Estimates, from a fitted model

Furthermore, Eu$_4$Pb$_3$ (I$\bar{4}$3d) exhibits an ML-estimated formation enthalpy of -0.67 eV/atom.